Machine-learning estimates, not calculations

ML-estimated r2SCAN+rVV10 gives CsCuO (100) [Cmcm] grown on ZrO2 (001) [P4_2/nmc] a work of separation (WoS) of 1 J/m². ML-estimated r2SCAN+rVV10 predicts that AlTi4N3 (0001) [P6_3/mmc] grown on Nb3Sn (110) [Pm-3n] has a work of separation (WoS) of 4.07 J/m². ML-estimated r2SCAN+rVV10 predicts that Y(0001) on TiO2(110) (rutile structure) (remark: this method failed a lab check: a work of adhesion's change between two substrates) has an interfacial cleavage energy of 3.65 J/m². ML-estimated r2SCAN+rVV10 predicts that BaSrTi2O6 (110) [I4mm] [perovskite (100)] grown on SiGe (110) [F-43m] has a work of separation (WoS) of 1.39 J/m². ML-estimated r2SCAN+rVV10 predicts that IrSi (101) [Pnma] grown on Hf (0001) [P6_3/mmc] has a work of separation (WoS) of 4.59 J/m². ML-estimated r2SCAN+rVV10 gives Y2C (0001) [R-3m] grown on Mg3Nb6O11 (0001) [P-3m1] (remark: this method failed a lab check: work of separation) a work of separation (WoS) of 1.12 J/m². ML-estimated r2SCAN+rVV10 predicts that LaSb5O12 (10-14) [R-3m] grown on ZrO2 (100) [P4_2/nmc] has a work of separation (WoS) of 1.46 J/m². ML-estimated r2SCAN+rVV10 gives Ccce AuSn4(010) on Fm-3m ScSb(100) a work of separation (WoS) of 0.76 J/m². ML-estimated r2SCAN+rVV10 gives Cu2SnTe3 (101) [Imm2] grown on Pt2Ge (10-10) [P-62m] a work of separation (WoS) of 1.81 J/m². ML-estimated r2SCAN+rVV10 gives YSe (100) [Fm-3m] grown on Zn (0001) [P6_3/mmc] a work of separation (WoS) of 1.17 J/m². ML-estimated r2SCAN+rVV10 predicts that I4/mmm TaNi2(001) on Fd-3m PrPt2(110) has a work of separation (WoS) of 3.51 J/m². ML-estimated r2SCAN+rVV10 gives Fm-3m CoSi2(110) on Pnma Sb2S3(101) (remark: this method failed a lab check: work of separation) a work of separation (WoS) of 1.2 J/m².